1. LaYPd$_{2}$ (Pna2$_{1}$, #33), interchange of one Pd atom and one La atom, charge: 0: ML-r2SCAN formation energy of a close antisite pair 2.8 eV
2. 1L-antimonene in contact with magnesium (10$\bar{1}$0): ML-r²SCAN+rVV10 unrelaxed work of adhesion 0.6 J/m2
3. solid solution of strontium in nickel at a temperature of 550 K: ML-r2SCAN grain boundary segregation free energy -2.2 eV
4. amorphous MgO/Al$_{2}$O$_{3}$/Y$_{2}$O$_{3}$-doped SiO$_{2}$ (4.2 mol% MgO, 3.1 mol% Al$_{2}$O$_{3}$ and 1.6 mol% Y$_{2}$O$_{3}$): ML-r2SCAN (remark: a learned potential made the glass) form. energy -2.9 eV/atom
5. Cmcm Pd3Te2(010) on P4/mmm Ca2Nb5O9(001): ML-r²SCAN+rVV10 (remark: this method failed a lab check) work per unit area to separate the interface into two free surfaces 1.4 J/m2
6. amorphous In$_{2}$O$_{3}$-La$_{2}$O$_{3}$-ZnO (35.2 mol% La$_{2}$O$_{3}$ and 9.5 mol% ZnO, balance In$_{2}$O$_{3}$): ML-r²SCAN with HSE06's shift (remark: a learned potential made the glass; this method failed a lab check) estimated Tauc optical gap 3.0 eV
7. MgEr on AlGaN$_{2}$ (0001): ML-r2SCAN γ$_{int}$ -0.8 J/m2
8. UPo$_{2}$O$_{6}$ (Aea2, #41): ML-HSE06 high-frequency dielectric constant ε$_{∞}$ 5.5
9. Al$_{0.4375}$Ga$_{0.5625}$As$_{0.625}$P$_{0.375}$/Ga$_{0.25}$In$_{0.75}$As interface (substrate: In$_{0.125}$Al$_{0.875}$As(001)): ML-HSE06+SOC (remark: this method failed a lab check) barrier height for electrons going from Al$_{0.4375}$Ga$_{0.5625}$As$_{0.625}$P$_{0.375}$ to In$_{0.75}$Ga$_{0.25}$As -0.8 eV
10. RbScO$_{2}$(010) slab (Cmce, #64): ML-r2SCAN VBM depth below vacuum 3.8 eV
11. Sr$_{3}$NbRu$_{3}$O$_{11}$ (C2, #5): ML-r2SCAN intrinsic resistivity at 300 K 103 μΩ·cm
12. a-SiO$_{2}$/(Y,Ge)O$_{x}$/a-HfO$_{2}$ (Y:Ge = 75:25 in the interlayer): ML-r2SCAN (remark: a learned potential made the glass; this method failed a lab check; the HfO2 is largely crystalline) threshold voltage shift ΔV$_{th}$ -0.31 V
13. Y$_{3}$Ni$_{6}$Pd$_{2}$(110) slab (Im$\bar{3}$m, #229): ML-RPBE OH adsorption energy using the revised PBE functional of Hammer, Hansen and Nørskov -1.9 eV
14. Y3CoRu2 (P4/mmm), (110) surface: ML-r2SCAN surface energy per unit area 1.6 J/m2
15. Th$_{4}$OsS$_{3}$ (P2/c, #13): ML-r²SCAN+rVV10 estimated VBM–CBM gap 0.0 eV
16. Tl in Ag at 550 K: ML-r2SCAN grain boundary segregation free energy -0.2 eV
17. platinum dialuminide on silicon (111), with Pt segregated at the interface: ML-r2SCAN γ$_{int}$ 0.2 J/m2
18. amorphous Se$_{53}$Ta$_{33}$Ge$_{14}$: ML-r²SCAN with HSE06's shift (remark: a learned potential made the glass; this method failed a lab check) estimated Tauc optical gap 2.0 eV
19. LiZnIn$_{7}$Se$_{8}$ (P$\bar{1}$, #2): ML-r²SCAN+rVV10 bulk modulus B 33 GPa
20. CsMnTc$_{2}$O$_{8}$ (C2/m, #12): ML-r2SCAN estimated VBM–CBM gap 0.0 eV
21. K$_{2}$TiO$_{3}$(023) slab (Cmcm, #63): ML-r²SCAN+U+rVV10 VBM depth below vacuum 4.5 eV
22. amorphous TiO$_{2}$-ZnO (37 mol% ZnO, balance TiO$_{2}$): ML-r²SCAN+rVV10 (remark: a learned potential made the glass) density 4.5 g/cc
23. aluminum phosphide/In$_{0.125}$Al$_{0.5625}$Ga$_{0.3125}$As$_{0.5}$P$_{0.5}$ interface (substrate: Zn$_{0.8125}$Cd$_{0.1875}$S(110)): ML-HSE06+SOC (remark: this method failed a lab check) barrier height for electrons going from AlP to In$_{0.125}$Al$_{0.5625}$Ga$_{0.3125}$As$_{0.5}$P$_{0.5}$ 0.2 eV
24. LaNi$_{2}$ (Fd$\bar{3}$m, #227), interchange of one Ni atom and one La atom, charge: 0: ML-r2SCAN formation energy of a close antisite pair 2.4 eV
25. In$_{0.3125}$Ga$_{0.6875}$As$_{0.3125}$Sb$_{0.6875}$/InSb$_{0.1875}$As$_{0.8125}$ interface (substrate: GaSb(001)): ML-HSE06+SOC (remark: this method failed a lab check) barrier height for holes going from In$_{0.3125}$Ga$_{0.6875}$As$_{0.3125}$Sb$_{0.6875}$ to InAs$_{0.8125}$Sb$_{0.1875}$ 0.3 eV
26. 1L-Bi$_{2}$Te$_{3}$ in contact with zirconium ditelluride: ML-r²SCAN+rVV10 unrelaxed work of adhesion 0.3 J/m2
27. Mn$_{4}$Se$_{5}$S(101) slab (Pmmn, #59): ML-r2SCAN work function φ 5.4 eV
28. Rh$_{7}$Os (Fm$\bar{3}$m, #225): ML-r2SCAN free-carrier plasma frequency 8.2 eV
29. amorphous As11Se84S5: ML-r²SCAN+rVV10 (remark: a learned potential made the glass) energy of formation from the elements 0.1 eV/atom
30. In$_{0.4375}$Ga$_{0.5625}$As$_{0.1875}$P$_{0.8125}$/AlP$_{0.5625}$As$_{0.4375}$ interface (substrate: In$_{0.25}$Ga$_{0.75}$P(001)): ML-HSE06+SOC (remark: this method failed a lab check) barrier height for holes going from In$_{0.4375}$Ga$_{0.5625}$As$_{0.1875}$P$_{0.8125}$ to AlAs$_{0.4375}$P$_{0.5625}$ 0.6 eV
31. amorphous Hf42S38Ta20 oxide: ML-r2SCAN (remark: a learned potential made the glass) total dielectric constant (electronic + ionic) 11
32. In$_{0.0625}$Al$_{0.625}$Ga$_{0.3125}$As/Ga$_{0.625}$Al$_{0.375}$As interface (substrate: GaAs(001)): ML-HSE06+SOC (remark: this method failed a lab check) barrier height for electrons going from In$_{0.0625}$Al$_{0.625}$Ga$_{0.3125}$As to Al$_{0.375}$Ga$_{0.625}$As 0.0 eV